# Machine-learning estimates

We ran ML-r2SCAN with HSE06's shift on amorphous Ta72Sn23Al5 oxide (remark: a learned potential made the glass; this method failed a lab check) and found that its predicted Tauc gap is 4.50 eV.
When germanium replacing oxygen ($\mathrm{Ge_{O}}$) in trigonal Sr$_3$Ga$_3$SbSi$_2$O$_{14}$ in P321, #150 is calculated with ML-r2SCAN with HSE06 band edges (remark: further charges may be stable), the transition level above valence band (0/-1) is 3.90 eV.